Estimates, from a fitted model

Columns: ML-estimated bulk modulus [gigapascals]; ML-estimated mean atomic volume [Å³]; ML-estimated melting temperature T_m [K]
Sc4GaO8 is 190 11.52 2364
Sb2O6Se is 65 13.55 1153
In5SbH11C3 (space group P2/c) is 18 14.74 525
ZnCr4SiHg2S11 is 79 19.23 1357
TeB12 is 150 8.92 2249
HfZrMoC3 is 260 11.83 3068
SrCa3CdTe4Se is 41 30.8 1486
orthorhombic Lu2BeO4 (space group #62) is 150 12.22 2340
RbCo0.95Rh0.05As is 27 26.8 1075
NdMnAsO0.9F0.1 is 75 18.45 1763
CrNiGa is 140 12.54 1363
In6Se is 37 27.9 520
BaSb2O2F8 is 35 14.81 903
ZnS0.27O0.73 is 120 13.91 1896
Nd2MgSn3O10 is 170 12.69 2032
Er2Ba2O5 is 100 17.33 2225
Au2SbTm is 100 21.2 1367
MnSrSbF is 48 22.6 1406
Ba0.92Ni4Sb9.35Sn2.65 is 78 23.5 1103
Sn2V6Mg9O28 is 100 11.83 1565
Ta6O7F16 is 63 13.13 1074
RbInAg2Bi2Se6 is 36 27.3 953
Bi2TeS6 is 33 25.0 883
Ni4Sb7.6Sn4.4 is 77 22.8 948